Estimates, from a fitted model

Columns: ML-estimated second-order elastic constant C44 [GPa]; ML-estimated formation enthalpy [eV/atom]; ML-estimated atomic volume Ω [Å³]; ML-estimated Young's modulus [GPa]; ML-estimated fusion temperature [K]
CrC2: 86 0.20 8.32 285 1901
LiH3Cl4: 6.0 -1.05 18.23 15.9 267
SbNbS4: 22.4 -0.68 22.2 49.9 1072
Mo3SiRe3: 127 -0.18 14.59 331 2333
Ni0.98Zn0.02O: 100 -1.25 9.11 230 2138
Ca0.12Mn2.43Al1.98Fe0.4465Co0.0235Si3O12: 97 -2.93 9.83 235 1699
Fm-3m Ag0.89P0.11: 35.1 0.01 17.05 76 1069
Mn3Fe2(BaO4)3: 48.9 -2.36 13.32 128 1633